Estimated by a model fitted to DFT

{"compound": "baddeleyite-type HfO2", "system": "P on O's site next to interstitial Ni", "method": "ML-predicted HSE06", "binding energy (positive if they attract) (P_O(+3) + Ni_i(+1) → P_O–Ni_i(+4)) [eV]": 0.22}
{"compound": "4H-SiC", "system": "Li on Si's site next to interstitial Cu", "method": "surrogate HSE06", "association energy for Li_Si(-2) + Cu_i(+1) → Li_Si–Cu_i(-1) [eV]": 2.36}
{"compound": "α-quartz SiO2", "system": "missing oxygen atom paired with an extra, interstitial potassium atom", "method": "ML-HSE06", "binding energy (attraction positive) for v_O(+2) + K_i(+1) → v_O–K_i(+3) [eV]": -1.18}